HfS<sub>2</sub> (Fd-3m, no. 227), N at the S position / ML-HSE06 (remark: further charges may be stable) / charge-state transition level (1+/0) referenced to the VBM 0.19 eV
Zn<sub>2</sub>TeS (Cm, no. 8), Te-on-Zn antisite defect / ML-DD-RSH-CAM (remark: further charges may be stable) / charge-state transition level (1+/0) referenced to the VBM 0.90 eV
BaZr<sub>2</sub>O<sub>5</sub> (Pnma, no. 62), O interstitial / ML-HSE06 (remark: further charges may be stable) / charge-state transition level (1+/0) referenced to the VBM 0.96 eV
Sr<sub>2</sub>YSbO<sub>6</sub> (P2<sub>1</sub>/c, no. 14), N at the O position / ML-r2SCAN with HSE06 band edges (remark: further charges may be stable) / charge-state transition level (1+/0) referenced to the VBM 1.52 eV
Ba<sub>3</sub>(BO<sub>3</sub>)P (P6<sub>3</sub>/mmc, no. 194), S at the P position / ML-HSE06 (remark: further charges may be stable) / charge-state transition level (1+/0) referenced to the VBM 2.23 eV
Sr<sub>3</sub>As<sub>4</sub> (Fdd2, no. 43), As monovacancy / ML-DD-RSH-CAM (remark: further charges may be stable) / charge-state transition level (1+/0) referenced to the VBM 1.17 eV
ReSbO<sub>6</sub> (P2<sub>1</sub>/m, no. 11), Sb-on-Re antisite defect / ML-r2SCAN with HSE06 band edges (remark: further charges may be stable) / charge-state transition level (1+/0) referenced to the VBM 1.49 eV
SrLa<sub>2</sub>Nb<sub>2</sub>Ga<sub>2</sub>O<sub>12</sub> (Pnma, no. 62), F at the O position / ML-r2SCAN with HSE06 band edges (remark: further charges may be stable) / charge-state transition level (1+/0) referenced to the VBM 4.19 eV